Estimates, from a fitted model

Each compound, then its ML-estimated highest phonon frequency [THz]
Mg2AsHO5: 67.6
INa₃O₄W: 27.6
AsCuHO₄: 59.0
CKO₇PPt₃: 47.8
Br₄O₁₂Si₃: 29.9
HfS₄Si: 17.4
MgGeP2: 12.1
LaPtGe3: 7.34
BiPtSc: 5.87
Rb2NbBr6 [Fm-3m]: 6.92
As₄Bi₄Ni₄O₂₃Sm₂: 25.4
Ce9Sb16I3: 5.52
KFe3P4H2O16: 52.9
Ag₂O₁₅Si₆Ti: 35.2
Sr₂Fe₀.₇Ni₀.₃TeO₆: 22.7
Na₄P₂Zn: 11.7
ordered BaHf₀.₂₅Ti₀.₇₅O₃: 21.4
cubic C₂Pd [Pa3̄]: 39.0
Sr2BeP2: 17.8
Sr₂Co₀.₀₆Mn₀.₉₄WO₆: 25.0
ordered Mg₀.₅Zn₀.₅F₂: 16.7
SrDyNbGa4O11: 25.7
Zn₀.₉₄Ni₀.₀₆MoO₄: 28.0
CoFeO₂: 16.5
MnFe2Se4: 7.91
Cr₂O₅Sr: 24.0
monoclinic CuH₂O₅Te [C2/c]: 68.0
O₁₈P₆TiZn: 39.8
AlNa₃O₈P₂: 36.4
Fe₅S₁₂Y₃: 11.6
Ge₂Mg₃Te₆: 8.88
Rb₃Sb₂Br₇.₂Cl₁.₈: 7.32